ML-r²SCAN predicts that Cr in dilute solid solution in Rh has a heat of solution ΔH_sol from the pure element of -0.6 eV.
ML-r²SCAN predicts that a dilute Sn solute in Ga (Fm-3m) has a heat of solution ΔH_sol from the pure element of 0.8 eV.
ML-r²SCAN predicts that Al in dilute solid solution in A15 W has a heat of solution ΔH_sol from the pure element of 0.0 eV.
ML-r²SCAN predicts that Si in dilute solid solution in Sn (I41/amd) has a heat of solution ΔH_sol from the pure element of 0.9 eV.
ML-r²SCAN gives Au in dilute solid solution in Fe (Im-3m) a heat of solution ΔH_sol from the pure element of 1.2 eV.
ML-r²SCAN gives S in dilute solid solution in Ir (Fm-3m) a heat of solution ΔH_sol from the pure element of 2.8 eV.
ML-r²SCAN predicts that a dilute Sb solute in Ta (Im-3m) has a heat of solution ΔH_sol from the pure element of -0.5 eV.